Rough figures, taken from calculations and perturbed at random.

The approximate r²SCAN with HSE06 band edges functional places the hole barrier for zinc selenide (110) covered by zirconium monosilicide (remark: this method failed a lab check: a barrier's change between two contacts on one III–V crystal; this method failed a lab check: a barrier's change between two nitrides or other such compounds on Si or Ge) at about 1.9 eV.
The predicted lowest energy found relative to the nearest pair (charge +2, 4.3 Å apart) for F on O's site next to Si on In's site in bixbyite In2O3 (Ia-3), using approximate r²SCAN, is 0.8 eV.
What does approximate HSE give for the segregation energy (from the interior of AlN) of Be in place of Al or Ga at the interface of AlN on GaN(0001) (2.85×10¹⁴ per cm²)? about 0.0 eV.
For the hole barrier from the lower sheet into the upper of the 2D heterostructure WSeTe/MoSeTe (remark: this method failed a lab check: barrier for holes), approximate r²SCAN+rVV10 with HSE06 band edges yields -0.71 eV.
Method: approximate HSE; property: energy relative to the main interface site (in place of Ga, in the interior of GaAs); structure: Fe in place of Al or Ga at the interface of Al0.5Ga0.5As on GaAs(001) (1.56×10¹⁴ per cm²); value: about -0.02 eV.
Property: migration barrier (within the (0 0 1) plane); system: interstitial F (F_i) diffusion in anatase TiO2 (#141, q=+1) (remark: At the highest saddle the closed shell isn't the lowest electronic state); approximate r²SCAN value: about 2.24 eV.
For reference, the approximate r²SCAN top of the highest hop in which the guest moves for Si migration by the vacancy mechanism in Mo (Im-3m, bcc, on Mo's site, paired with a vacancy of Mo) is 0.27 eV.
Going by approximate r²SCAN, the binding energy (positive if they attract) (C_Si(0) + Fe_i(0) → C_Si–Fe_i(0)) for a nearest-neighbor Fe_i–C_Si pair in Si should be 0.1 eV.
Turning to bismuth substituted for phosphorus at the interface of In0.5Al0.5P grown on In0.5Ga0.5P(001) (impurity sheet density 1.55×10¹⁴ cm⁻²), the approximate HSE partition energy (inside In0.5Al0.5P less inside In0.5Ga0.5P) amounts to 0.1 eV.
This section concerns a nearest-neighbor Li_Zn–Ga_Zn pair in ZnGaInO4 (#10, ordered arrangement of the alloy atoms), whose binding energy (positive if they attract) (Fermi level at the conduction band's bottom) in approximate HSE is about 0.1 eV.
The approximate r²SCAN with HSE06 band edges value of the hole barrier for AlGaN2(0001) covered by TaNi2 (remark: this method failed its lab check) is about 3.0 eV.
If you need the migration barrier (within the (0 0 1) plane) for interstitial Sn (Sn_i) diffusion in hexagonal BN (#194, q=0, unpaired electrons: 2), approximate HSE gives about 0.1 eV.
The approximate r²SCAN functional places the free energy of segregation to grain boundaries for the Cu(Ta) alloy at 500 K at about -0.58 eV.
In the approximate r²SCAN+rVV10 description of iridium(111)/1L-GaS, the unrelaxed work of separation is 1.06 J/m².
According to approximate HSE06 with spin–orbit coupling, the electron barrier from the first layer into the second for In0.6875Ga0.3125P/InAs on InP(001) equals -0.7 eV.
Next is an orthorhombic calcium orthostannate (010)/monoclinic niobium pentoxide (100) stack, where approximate r²SCAN+rVV10 with HSE06 band edges puts the conduction offset (film less substrate) at 0.76 eV.
With approximate r²SCAN, the free energy of segregation to grain boundaries for the Al(Co) alloy at 850 K is -0.7 eV.
